Machine-learning estimates, not calculations

In2O3, -1 state of vacancy-mediated P_In (V_In partner), bixbyite by surrogate HSE06 => migration barrier 3.32 eV
HfZrO4 [Pc], complex of the Hf monovacancy and one La atom in place of a host Zr atom at nearest-neighbour separation, an ordered alloy by ML-estimated HSE06 => defect-pair binding energy for La_Zr(0) + v_Hf(0) → La_Zr–v_Hf(0) 1.36 eV
zircon-type hafnium(IV) silicate, complex formed by Ga substituting for Hf and an interstitial vanadium atom by ML-predicted HSE (remark: shallow levels aren't counted) => (-2/-3) level relative to the valence band maximum 6.79 eV
α-Al2O3, substitutional O on the Al site and a vacant O site on neighbouring sites by ML-predicted HSE06 => binding energy (attraction positive) for O_Al(-1) + v_O(0) → O_Al–v_O(-1) 2.9 eV
ferroelectric orthorhombic HfO2, Nb_Hf substitutional defect directly beside the P_O substitutional defect by ML-estimated HSE06 (remark: shallow levels aren't counted) => ε(+4/+2) above the valence band maximum 2.22 eV
zinc-blende GaAs [F-43m], F occupying one As site directly beside the Ga vacancy by surrogate HSE06 => binding energy (Fermi level at mid-gap) 2.94 eV
orthorhombic Si2N2O, single Ga atom replacing Si adjacent to the Ni interstitial by ML-predicted HSE06 => binding energy for Ga_Si(-1) + Ni_i(+1) → Ga_Si–Ni_i(0) 1.18 eV
InGaZnO4 [P2/m], single Lu atom replacing Ga paired with a single Mn atom replacing Ga at nearest-neighbour distance, an ordered alloy by ML-predicted HSE06 => binding energy (positive if they attract) (Lu_Ga(0) + Mn_Ga(+2) → Lu_Ga–Mn_Ga(+2)) 0.18 eV
4H-SiC [P63mc], Sn substituting for C next to Y substituting for C by ML-predicted HSE06 => binding energy (attraction positive) for Sn_C(0) + Y_C(0) → Sn_C–Y_C(0) 0.67 eV
monoclinic ZrO2, V_O-Li_i complex by ML-HSE06 => binding energy for E_F pinned at the conduction band's bottom 0.98 eV
SiO2 [P3221], Ga interstitial, q = +1, α-quartz by ML-r2SCAN => migration barrier 0.45 eV
2H-WSe2, Hf_W-V_W pair by ML-estimated HSE06 (remark: shallow levels aren't counted) => E_C − ε(-2/-3) 0.17 eV
C [Fd-3m], nearest-neighbour pair of Al occupying one C site and Pd on the C sublattice by ML-estimated HSE06 (remark: shallow levels aren't counted) => -1/-2 level, VBM-referenced 4.38 eV
β-gallium oxide [C2/m], defect pair of a Ga vacancy and vanadium in an interstitial position by ML-predicted HSE06 => binding energy (positive if they attract) (between neutral defects) 8.32 eV
CoSi2 [Fm-3m], Nb on Si moving with a neighbouring V_Si, fluorite-type by ML-estimated r2SCAN => migration barrier 2.23 eV
cubic BN, substitutional Hf on the B site next to Sr on the B sublattice by ML-predicted HSE06 => stabilization energy of the pair in Hf_B(+1) + Sr_B(+1) → Hf_B–Sr_B(+2) 0.56 eV